Surrogate-model predictions

{"formula": "β-silicon nitride", "sg": "P6₃/m", "case": "complex of In substituting for Si and Cd substituting for Si", "xc": "ML-predicted HSE", "binding energy (positive if they attract) (Cd_Si(0) + In_Si(0) → Cd_Si–In_Si(0)) [eV]": 0.46}
{"formula": "o-hafnium oxide", "sg": "Pca2₁", "case": "complex of Ta substituting for Hf and P substituting for O", "xc": "ML-HSE", "remark": "shallow levels aren't counted", "transition level below conduction band (+6/+4) [eV]": 4.25}
{"formula": "4H-silicon carbide", "sg": "P6₃mc", "case": "diffusion of Si-site S via Si vacancies, neutral", "xc": "surrogate HSE", "migration barrier [eV]": 6.21}
{"formula": "diamond cubic Si", "sg": "Fd-3m", "case": "Ni on Si's site next to interstitial Ni", "xc": "ML-predicted HSE", "binding energy (positive if they attract) (Fermi level at the valence band's top) [eV]": 0.55}
{"formula": "quartz (silica)", "sg": "P3₂21", "case": "complex of N in an interstitial position and P substituting for Si", "xc": "ML-estimated HSE", "remark": "shallow levels aren't counted", "transition level above valence band (+3/+2) [eV]": 0.12}
{"formula": "gallium nitride", "case": "complex of Cu in an interstitial position and the Ga vacancy", "xc": "ML-estimated HSE", "remark": "shallow levels aren't counted", "transition level above valence band (-1/-2) [eV]": 2.17}
{"formula": "BN", "sg": "F-43m", "case": "As on N's site next to O on N's site", "xc": "ML-HSE", "binding energy (positive if they attract) (Fermi level at the valence band's top) [eV]": -0.74}
{"formula": "monoclinic IGZO", "sg": "P2/m", "case": "complex of Mg substituting for In and Ba substituting for Ga, ordered alloy structure", "xc": "surrogate HSE", "binding energy (positive if they attract) (Ba_Ga(0) + Mg_In(-1) → Ba_Ga–Mg_In(-1)) [eV]": 0.41}
{"formula": "indium phosphide", "case": "complex of the In vacancy and O substituting for P", "xc": "ML-HSE", "binding energy (positive if they attract) (Fermi level at mid-gap) [eV]": 1.75}
{"formula": "cubic boron arsenide", "sg": "F4̄3m", "case": "complex of Ni in an interstitial position and an As antisite on the B site", "xc": "ML-predicted HSE", "binding energy (positive if they attract) (As_B(0) + Ni_i(0) → As_B–Ni_i(0)) [eV]": 0.35}
{"formula": "HfSiO4", "sg": "I41/amd", "case": "Ge on Hf's site next to W on Si's site", "xc": "ML-estimated HSE", "binding energy (positive if they attract) (Ge_Hf(0) + W_Si(0) → Ge_Hf–W_Si(0)) [eV]": 0.65}
{"formula": "2H-tungsten diselenide", "case": "complex of Sb substituting for W and Nb substituting for W", "xc": "estimated HSE", "binding energy (positive if they attract) (Nb_W(-1) + Sb_W(-1) + h⁺ → Nb_W–Sb_W(-1)) [eV]": -0.18}
{"formula": "baddeleyite (zirconia)", "case": "complex of N in an interstitial position and Ta substituting for Zr", "xc": "ML-estimated HSE", "binding energy (positive if they attract) (between neutral defects) [eV]": 2.41}
{"formula": "zinc selenide", "case": "Ge hopping between interstitial positions, -2 charge state", "xc": "surrogate r²SCAN", "migration barrier [eV]": 0.94}
{"formula": "hexagonal La2O3", "sg": "P-3m1", "case": "interstitial H next to interstitial Na", "xc": "surrogate HSE", "binding energy (positive if they attract) (between neutral defects) [eV]": 3.7}
{"formula": "cassiterite (tin dioxide)", "case": "complex of vanadium in an interstitial position and As substituting for Sn", "xc": "estimated HSE", "remark": "shallow levels aren't counted", "transition level below conduction band (+1/0) [eV]": 0.05}
{"formula": "fluorite-type calcium fluoride", "sg": "Fm3̄m", "case": "Ga hopping between interstitial positions, +1 charge state", "xc": "estimated HSE", "migration barrier [eV]": 1.15}
{"formula": "zircon-type ZrSiO₄", "case": "complex of La substituting for Zr and Cd substituting for Zr", "xc": "surrogate HSE", "remark": "shallow levels aren't counted", "transition level above valence band (0/-1) [eV]": 0.64}
{"formula": "garnet YAG", "sg": "Ia3̄d", "case": "Be hopping between interstitial positions, +2 charge state", "xc": "ML-r²SCAN", "migration barrier [eV]": 0.86}
{"formula": "niobium", "case": "diffusion of Nb-site La via Nb vacancies", "xc": "estimated r²SCAN", "migration barrier [eV]": 1.31}
{"formula": "bulk 2H-molybdenum disulfide", "sg": "P6₃/mmc", "case": "Sb hopping between interstitial positions, -1 charge state", "xc": "ML-estimated HSE", "migration barrier [eV]": 0.96}
{"formula": "HfZrO4", "sg": "Pc", "case": "Mg on Zr's site next to interstitial H, an ordered alloy", "xc": "surrogate HSE", "remark": "shallow levels aren't counted", "transition level below conduction band (+2/+1) [eV]": 5.09}
{"formula": "alpha-alumina", "case": "complex of Ti substituting for Al and Sn substituting for Al", "xc": "surrogate HSE", "remark": "shallow levels aren't counted", "transition level above valence band (-1/-2) [eV]": 6.77}
{"formula": "monoclinic gallium oxide", "case": "complex of Mo substituting for Ga and Li substituting for Ga", "xc": "estimated HSE", "binding energy (positive if they attract) (Li_Ga(-2) + Mo_Ga(0) → Li_Ga–Mo_Ga(-2)) [eV]": 0.11}